Q: What does ML-DD-RSH-CAM give for lithium replacing zinc (Li_Zn) in zinc tantalum nitride (Zn2TaN3) (Cmc2_1, orthorhombic) (remark: further charges may be stable)?
A: The charge-state transition level (0/-) referenced to the VBM is 0.60 eV.

Task: estimate the ML-DD-RSH-CAM result for N on O's site in LiAlSi2O6 (C2/c) (remark: further charges may be stable).
Answer: charge-state transition level (0/-) referenced to the VBM 4.48 eV

Task: estimate the ML-DD-RSH-CAM result for a tantalum vacancy (V_Ta) in SrZn2(TaO4)2 (P2_1/c, monoclinic) (remark: further charges may be stable).
Answer: charge-state transition level (0/-) referenced to the VBM 3.47 eV

Task: estimate the ML-DFT-HSE06 result for antimony replacing iron (Sb_Fe) in TlCuFe2Se2S2 (Ccc2, orthorhombic) (remark: further charges may be stable).
Answer: charge-state transition level (0/-) referenced to the VBM 1.25 eV

Task: estimate the ML-r²SCAN+rVV10 with HSE06 band edges result for P on Cl's site in PrOCl (P4/nmm) (remark: further charges may be stable; 4f levels left out).
Answer: charge-state transition level (0/-) referenced to the VBM 3.02 eV

Q: What does ML-DFT-HSE06 give for Ga on Ta's site in Ca2BiTaGe2O10 (P-1) (remark: further charges may be stable)?
A: The charge-state transition level (0/-) referenced to the VBM is 0.92 eV.

Q: What does ML-DFT-HSE06 give for a rubidium vacancy (V_Rb) in rubidium cadmium zinc arsenide (Rb2CdZn4As4) (Cmcm, orthorhombic) (remark: further charges may be stable)?
A: The charge-state transition level (0/-) referenced to the VBM is 0.03 eV.

Task: estimate the ML-r²SCAN with HSE06 band edges result for nitrogen replacing selenium (N_Se) in niobium palladium selenide (Nb2Pd3Se8) (Pbam, orthorhombic) (remark: further charges may be stable).
Answer: charge-state transition level (0/-) referenced to the VBM 0.44 eV

Q: What does ML-r²SCAN with HSE06 band edges give for carbon replacing nitrogen (C_N) in Mg2SnGeN4 (Pc, monoclinic) (remark: further charges may be stable)?
A: The charge-state transition level (0/-) referenced to the VBM is 1.88 eV.

Q: What does ML-r²SCAN+rVV10 with HSE06 band edges give for a silver vacancy (V_Ag) in silver beryllium gallium selenide (AgBe2GaSe4) (I-42m, tetragonal) (remark: further charges may be stable)?
A: The charge-state transition level (0/-) referenced to the VBM is 0.15 eV.

Q: What does ML-r²SCAN with HSE06 band edges give for chromium replacing lithium (Cr_Li) in Li6NBr3 (Ibca, orthorhombic) (remark: further charges may be stable)?
A: The charge-state transition level (0/-) referenced to the VBM is 3.41 eV.

Task: estimate the ML-DD-RSH-CAM result for Ce on Ba's site in BaSi2O5 (Pnma) (remark: further charges may be stable).
Answer: charge-state transition level (0/-) referenced to the VBM 8.08 eV